Machine-learning estimates for real and hypothetical materials (not simulated directly).

Tb6IrBr10 [Pca21]; ML-r2SCAN+rVV10; E_f -1.89 eV atom⁻¹
SrAuN [P4_2/mmc]; ML-r2SCAN meta-GGA; E_f -0.59 eV atom⁻¹
rubidium hydride [Fm-3m]; ML-r2SCAN meta-GGA; G 8.7 GPa
Co3Rh on amorphous HfSiO4 with 4.5 O/nm² between them; ML-r2SCAN meta-GGA (remark: a learned potential made the glass); unrelaxed W_sep 1.41 J/m2
SrLaCuS3 [Cmcm], (010) surface; ML-r2SCAN meta-GGA; surface energy 0.59 J/m2
MnS5 [P21/m]; ML-r2SCAN meta-GGA; E_f -0.29 eV atom⁻¹
Sc3Eu5 [Cmcm]; ML-r2SCAN meta-GGA; ρ(300 K) 98 μΩ-cm
ordered As2Se2.25S0.75 [P-1]; ML-r2SCAN+rVV10; effective mass (holes) 1.42 mₑ
calcium acid pyrophosphate [C2/c], Li replacing Ca; ML-DD-RSH-CAM (remark: further charges may be stable); donor level (+1/0) above E_v 1.64 eV
Cd2ZnTe2Se [Cmc2_1], Li replacing Zn; ML-r2SCAN+rVV10 with HSE06 band edges (remark: further charges may be stable); acceptor ionization energy (0/-1) 0.05 eV
Ge–Sb–Te–Se glass (8 at.% Ge, 6 at.% Sb, 74 at.% Te and 12 at.% Se); ML-r2SCAN+D3 (remark: a learned potential made the glass); energy of formation 0.06 eV atom⁻¹
Ta–Hf–Sb–Se glass (33 at.% Ta, 23 at.% Hf, 18 at.% Sb and 26 at.% Se); ML-r2SCAN meta-GGA (remark: a learned potential made the glass); static relative permittivity ε_r 19.9